Estimated by a model fitted to DFT

Calculations on a complex of a Mg-for-B substitution and a Ta-for-B substitution in c-BN with ML-predicted DFT-HSE06 (remark: shallow levels aren't counted) yield a transition level above valence band (0/-1) of 4.74 eV.